Learned estimates of DFT results for real and hypothetical materials (not first-principles results)

LaMo2O6 [C2/m] was studied in ML-r2SCAN+U, where its hole effective mass equals 3.6 m₀.
trigonal AlSiP [P3m1] was studied in ML-DFT (r2SCAN), where its hole effective mass equals 0.55 m₀.
monoclinic LiVO₃·H₂O [P2₁/m] was studied in ML-r2SCAN+rVV10, where its hole effective mass equals 4.8 m₀.
monoclinic VO₂F [P2/c] was studied in ML-r2SCAN+rVV10, where its hole effective mass equals 3.8 m₀.
monoclinic Mg₅GeI₆Br₆ [C2/m] was studied in ML-r2SCAN+rVV10, where its hole effective mass equals 1.52 m₀.
Within ML-DFT (r2SCAN), Ba5Zr2N6 [C2/c] is found to have a hole effective mass of 4.1 m₀.
triclinic LaYH₃₄C₃₄O₄ [P-1] was studied in ML-r2SCAN+rVV10, where its hole effective mass equals 9.0 m₀.
tetragonal FrCsKZnF₅ [P4mm] was studied in ML-DFT (r2SCAN), where its hole effective mass equals 2.61 m₀.